Calculated results with some random noise added

approximate r2SCAN predicts that diffusing Na interstitials in the +1 charge state in SiC (F-43m) (3C) has a kinetic barrier to long-range diffusion (in all three dimensions) of 2.26 eV. approximate HSE06 gives Ca replacing an Al atom paired with Ge on the Al site in sapphire (Al2O3) a reaction energy gain for Ca_Al(-1) + Ge_Al(-1) → Ca_Al–Ge_Al(-2) of 0.11 eV. approximate HSE06 gives the nearest-neighbour pair of N at a site normally held by O and a single C atom replacing O in monoclinic HfO2 (P21/c) (remark: a level of C_O–N_O may be missing) a complex binding energy for total charge +3 of 3.23 eV. approximate HSE06 gives a complex of interstitial oxygen and interstitial oxygen in β-Ga2O3 a thermodynamic 0/-2 level above the valence band of 2.86 eV.